Neural-network predictions (not calculations):

formula & symmetry & functional & elastic constant C$_{66}$ [GPa] \\
\hline
La$_3$PO$_3$ & Pnma, No. 62 & ML-r2SCAN & 28.5 \\
MnMg$_3$Sc$_4$ & P2/m, No. 10 & ML-r2SCAN & 41.9 \\
WV$_2$Nb$_2$Se$_{13}$ & P2$_1$/m, No. 11 & ML-r2SCAN+rVV10 & 20.8 \\
InNaK$_2$P$_2$ & Ibam, No. 72 & ML-r2SCAN+rVV10 & 15.0 \\
BiCoZr$_2$ & P2$_1$/m, No. 11 & ML-r2SCAN & 63.1 \\
Mn$_4$LiK$_7$Br$_{16}$ & Cm, No. 8 & ML-r2SCAN+U & 10.0 \\
Al$_2$WIr$_2$NiHf$_3$ & Amm2, No. 38 & ML-r2SCAN & 119.9 \\
Mg2SiTiN4 & P2/m & ML-r2SCAN & 175.8 \\
Ir$_3$Ga$_3$Al$_{10}$La$_3$N$_{11}$ & P4/nmm, No. 129 & ML-r2SCAN & 108.5 \\
Mo$_7$Ba$_8$O$_{22}$ & C2/m, No. 12 & ML-r2SCAN+U & 68.9 \\
Y$_3$NS$_3$ & Pnma, No. 62 & ML-r2SCAN & 37.0 \\
Ba2Sc2Sn2O & I4/mmm & ML-r2SCAN+rVV10 & 70.2 \\
MgNb10Al7Sn4 & Ama2 & ML-r2SCAN & 73.6 \\
Al$_5$Hg$_2$Zr & Pmma, No. 51 & ML-r2SCAN & 46.7 \\
C$_9$H$_{16}$Cl$_2$BiO$_8$Pr & P$\bar{1}$, No. 2 & ML-r2SCAN+rVV10 & 11.9 \\
Al$_2$La$_3$Si$_4$ & C2/m, No. 12 & ML-r2SCAN & 57.6 \\
MgCdSe2 & Pmn21 & ML-r2SCAN+rVV10 & 12.2 \\
Pd$_3$Re$_2$Be$_4$La$_3$ & Cmce, No. 64 & ML-r2SCAN & 38.7 \\
BiIn$_6$Na$_4$PS$_{11}$ & P1, No. 1 & ML-r2SCAN+rVV10 and r2SCAN & 15.8 \\
Y$_3$AsSb$_2$ & Immm, No. 71 & ML-r2SCAN & 32.0 \\
SrMg$_3$P$_4$O$_{14}$ & P2$_1$/c, No. 14 & ML-r2SCAN & 58.4 \\
Mn$_2$Ca$_3$RaO$_8$ & P4mm, No. 99 & ML-r2SCAN+U and HSE06 & 102.1 \\
Nd$_2$PrNa$_2$KO$_6$ & P1, No. 1 & ML-r2SCAN & 51.4 \\
Mn$_2$La$_4$O & C2/m, No. 12 & ML-r2SCAN & 24.2 \\
Sn$_2$RhTa$_5$ & I4/mcm, No. 140 & ML-r2SCAN & 84.8 \\
Cu$_3$GeS$_4$ & I$\bar{4}$2m, No. 121 & ML-r2SCAN+rVV10 & 50.3 \\
La2MnZn3Ni2Ag2 & P-4m2 & ML-r2SCAN & 16.5 \\
PdSc2Mg3 & P4/m & ML-r2SCAN & 29.9 \\
Ga$_2$CuIr$_2$Ti$_3$Sb & Amm2, No. 38 & ML-r2SCAN & 85.3 \\
Al$_2$Ga$_2$La$_3$ & Immm, No. 71 & ML-r2SCAN & 45.9 \\
SnEu$_2$S$_4$ & Pbam, No. 55 & ML-r2SCAN+rVV10 & 35.3 \\
AuSc$_2$Si$_3$ & Fmmm, No. 69 & ML-r2SCAN & 51.4 \\